C4H6N6O3 [P63/mmc]
functional: ML-HSE06
static dielectric constant: 3.97

B2CuHoS7Ti [P63]
functional: ML-r2SCAN
static dielectric constant: 17.1